# Predictions of a model fitted to DFT

Formula; Symmetry; Functional; Compression modulus [GPa]
Ni4RuGe3; I4/mcm; ML-DFT-r2SCAN; 195
BaAl4SnTe8; C2; ML-DFT-r2SCAN; 21
Ti5Co4Au; P4/mmm; ML-DFT-r2SCAN; 157
Ni2Fe3Si2; P63/mmc; ML-DFT-r2SCAN; 185
VNbMo2C2N2; Pmm2; ML-DFT-r2SCAN; 356
SrNi2Pd; P63/mmc; ML-DFT-r2SCAN; 83
W2Cr2AuS3; P63/mmc; ML-DFT-PBEsol; 156
Mn2C; P-31m; ML-DFT-r2SCAN; 161
HgSn9Se18; R-3m; ML-r²SCAN+rVV10; 31
NaCaPt4; F-43m; ML-DFT-r2SCAN; 143
MgCo3Fe8O16; P-4m2; ML-r²SCAN+U; 183
YBi7Ge6O24; R3; ML-DFT-r2SCAN; 62
ZrZn3Ga; I4mm; ML-DFT-r2SCAN; 110
LaInGe2Ir; P4/mmm; ML-DFT-r2SCAN; 101
Sc3P4Ga4; Immm; ML-DFT-r2SCAN; 89
Li3RhF6; C2/m; ML-DFT-r2SCAN; 58
ordered Ba0.5Ca1.5HgSb2; Fmm2; ML-DFT-r2SCAN; 38
Mg3Ir4As; I4/mmm; ML-DFT-r2SCAN; 184
Ca3Ni4Zn; I-43d; ML-DFT-r2SCAN; 69
Hf3CBi; Cmcm; ML-DFT-PBEsol; 137
Ag3Se2; P-421m; ML-DFT-r2SCAN; 56
NdPdSn; Pnma; ML-DFT-r2SCAN; 91
Gd3Th6N11; P4bm; ML-DFT-r2SCAN; 144
Ir2Si3Se3; R-3; ML-r²SCAN+rVV10; 137
Gd2MgO4; P-3m1; ML-DFT-r2SCAN; 127
Zr8InCo4As2C9; P1; ML-DFT-r2SCAN; 182
Li18Ca3Hg3Br26; R-3m; ML-DFT-r2SCAN; 23
SrCa4SnSi2O8Cl4; P1; ML-DFT-r2SCAN; 54
In3Rh2Ga; P4/mmm; ML-DFT-r2SCAN; 113
Y2NiSi; P4/mmm; ML-DFT-r2SCAN; 85
BaRhBi2; Cmcm; ML-DFT-r2SCAN; 56
HfN3; Pmm2; ML-DFT-r2SCAN; 139